Machine-learning estimates, not calculations

## tetragonal Ta3B2(100) on a tetragonal YSi2(001) substrate
ML-predicted r2SCAN+rVV10 results
ideal work of separation (W_sep): 3.5 J m-2

## hexagonal NbSi2(10-10) on a cubic SrTiO3(100) substrate
ML-predicted r2SCAN+rVV10 results
remark: this method failed a lab check: work of separation
ideal work of separation (W_sep): 2.1 J m-2

## fcc Pb(110) on a hexagonal HfB2(10-11) substrate
ML-predicted r2SCAN+rVV10 results
ideal work of separation (W_sep): 1.5 J m-2

## cubic Fe4N(100) on a triclinic HfZrO4(001) [baddeleyite (001)] substrate
ML-predicted r2SCAN+rVV10 results
remark: this method failed a lab check: work of separation
ideal work of separation (W_sep): 2.3 J m-2

## I4/m Nb4N5(001) on P42/mnm RuO2(100)
ML-predicted r2SCAN+rVV10 results
ideal work of separation (W_sep): 3.1 J m-2

## tetragonal Sn(101) on an orthorhombic PtO2(100) substrate
ML-predicted r2SCAN+rVV10 results
remark: this method failed a lab check: work of separation
ideal work of separation (W_sep): 2.8 J m-2

## fluorite ThO2(110) on a rhombohedral KDyS2(10-14) substrate
ML-predicted r2SCAN+rVV10 results
ideal work of separation (W_sep): 1.1 J m-2

## orthorhombic RuGa2(001) on a tetragonal Sr4As2O(101) substrate
ML-predicted r2SCAN+rVV10 results
ideal work of separation (W_sep): 1.5 J m-2

## cubic Xe(100) on a hexagonal BeO(10-10) substrate
ML-predicted r2SCAN+rVV10 results
ideal work of separation (W_sep): 0.2 J m-2

## Pmmn Cu3Sn(100) on I4/mmm NbPd3(001)
ML-predicted r2SCAN+rVV10 results
ideal work of separation (W_sep): 3.4 J m-2

## trigonal MgBr2(0001) on a rhombohedral KBrO3(11-20) substrate
ML-predicted r2SCAN+rVV10 results
ideal work of separation (W_sep): 0.2 J m-2

## trigonal Sc2C(01-11) on a hexagonal FeSn(20-21) substrate
ML-predicted r2SCAN+rVV10 results
ideal work of separation (W_sep): 2.2 J m-2

## hexagonal Re(0001) on a trigonal Sb2Te(0001) substrate
ML-predicted r2SCAN+rVV10 results
ideal work of separation (W_sep): 1.9 J m-2

## monoclinic ScTaO4(11-1) on a hexagonal CdSe(10-10) substrate
ML-predicted r2SCAN+rVV10 results
ideal work of separation (W_sep): 0.5 J m-2

## hexagonal Sc5Si3(0001) on a fcc Ag(111) substrate
ML-predicted r2SCAN+rVV10 results
ideal work of separation (W_sep): 2.2 J m-2

## hexagonal Si3N4(0001) on a hexagonal MgTe(10-10) substrate
ML-predicted r2SCAN+rVV10 results
ideal work of separation (W_sep): 1.6 J m-2